SrCr₂Si₂O₇ [Pnma] | ML-r2SCAN+U | incompressibility: 88 GPa
Ba0.5Ca0.5HfO3/BaSnO3 on Ba0.5Ca0.5Hf0.5Ti0.5O3(001) | an ML model of a dielectric-dependent hybrid+SOC (remark: this method failed a lab check) | valence band lineup (Ba₀.₅Ca₀.₅HfO₃ measured from BaSnO₃): 0.2 eV
PtCoO₂(112̄0) (delafossite type)–ruthenium aluminide (110) interface | ML-r2SCAN+rVV10 (remark: this method failed a lab check) | work of interfacial separation per unit area: 3.1 J/m2
silicon nitride (101̄0) (α-silicon nitride structure)–palladium(111) interface | ML-r2SCAN+rVV10 (remark: this method failed a lab check) | work of interfacial separation per unit area: 2.4 J/m2